crystal, functional, remark, result
rhombohedral yttrium oxyfluoride (0001)/rhombohedral Ba3Nb2O8(0001) heterostructure, ML-r2SCAN+rVV10 with HSE06 band edges, -, hole barrier from YOF into Ba3Nb2O8 -1.3 eV
silicon carbide (110) (F-43m)/cubic beryllium selenide (110) heterostructure, ML-r2SCAN+rVV10 with HSE06 band edges, -, hole barrier from SiC into BeSe -0.3 eV
tetragonal lanthanum oxyfluoride (001)/hexagonal molybdenum ditelluride (0001) heterostructure, ML-r2SCAN+rVV10 with HSE06 band edges, -, hole barrier from LaOF into MoTe2 -1.7 eV
trigonal CaCd2P2(10-11)/tetragonal Ba2ZnN2(101) heterostructure, ML-r2SCAN+rVV10 with HSE06 band edges, -, hole barrier from CaCd2P2 into Ba2ZnN2 0.7 eV
cubic sodium chloride (110)/monoclinic ditellurium pentoxide (100) heterostructure, ML-r2SCAN+rVV10 with HSE06 band edges, -, hole barrier from NaCl into Te2O5 0.9 eV
cubic thulium nitride (100)/rhombohedral KTbS2(10-11) heterostructure, ML-r2SCAN+rVV10 with HSE06 band edges, 4f levels left out, hole barrier from TmN into KTbS2 2.2 eV
cubic ruthenium disulfide (100)/tetragonal SrCu2O2(100) heterostructure, ML-r2SCAN+rVV10 with HSE06 band edges, -, hole barrier from RuS2 into SrCu2O2 -0.4 eV
Fm-3m NaCl(100) on P42/mnm CoF2(100), ML-r2SCAN+rVV10 with HSE06 band edges, -, hole barrier from NaCl into CoF2 -0.4 eV